Estimated by a model fitted to DFT

According to ML-r²SCAN+rVV10, a film of I-4 ZnIn2Te4 (001) on Imma Zn2SnO4 (001) [spinel (100)] has an ideal work of separation (W_sep) of 0.96 J/m².